the amorphous SiO2/HfO2 interface with 3.6×10¹⁴ phosphorus atoms per cm² added as an oxide layer was studied in ML-r2SCAN meta-GGA (remark: a learned potential made the glass; this method failed a lab check; the HfO2 is largely crystalline), where its threshold voltage shift ΔVth equals -0.478 V.